1. Ca3SeO6 [P21/c, monoclinic], T = 300 K: ML-r2SCAN isotopically pure lattice thermal conductivity 3.6 W m-1 K-1